## MoIr3 in contact with AlGaN2(10-10)
ML-r2SCAN with HSE06 band edges results
remark: this method failed a lab check
Schottky barrier Φn: 2.1 eV

## a-As43Se37Ge20
ML-r2SCAN+rVV10 results
remark: a learned potential made the glass
material density: 4.5 g/cm^3

## PtTi4N3 in P63/mmc, no. 194
ML-r2SCAN results
modulus of elasticity in shear: 118 GPa

## Ba4Al6O12S in P-43m, no. 215
ML-r2SCAN results
estimated band-gap energy: 3.6 eV

## HoNi2P2 in I4/mmm, no. 139
ML-r2SCAN results
ρ(300 K): 17 μΩ·cm

## Be8Co15Cu5O34 in C2, no. 5
ML-HSE06 results
formation enthalpy: -1.6 eV per atom

## BaCoSi in P4/nmm, no. 129
an ML model of the bands' velocities (r2SCAN, with PBEsol's spin-orbit correction) results
r2SCAN plasma frequency: 2.8 eV

## NaMn2H2Ru3BO11 in C2
ML-r2SCAN+U results
bulk modulus B0: 147 GPa

## La3TaSi2Ni2W in C2/m
ML-r2SCAN results
ωp: 2.1 eV

## amorphous As17Si5Te53Se25
an ML model of a learned potential results
mass density ρm: 5.0 g/cm^3

## amorphous Ge10Te85Se5
ML-r2SCAN+rVV10 results
remark: a learned potential made the glass
material density: 5.5 g/cm^3

## ThV2O7 in P21/m, no. 11
ML-r2SCAN+U results
electron band mass: 4 m_e

## TiVPd14 in P4/mmm
ML-PBEsol results
modulus of elasticity in shear: 69 GPa

## HfNb3B8 in P6/mmm, no. 191
ML-r2SCAN, quasi-harmonic to first order results
r²SCAN orientation-averaged coefficient of linear thermal expansion at room temperature: 6 ×10⁻⁶ K⁻¹

## GaAs0.6875P0.3125/Cd0.125Mg0.875S0.4375Te0.5625 on GaSb(001)
ML-HSE06 with spin–orbit coupling results
remark: this method failed a lab check
valence-band offset (GaAs0.6875P0.3125 minus Cd0.125Mg0.875S0.4375Te0.5625): 1.1 eV

## a-Ta2O5-HfO2-GeO2-TiO2 (molar ratio 55:15.5:14:15.5)
ML-r2SCAN+rVV10 results
remark: a learned potential made the glass
material density: 7.1 g/cm^3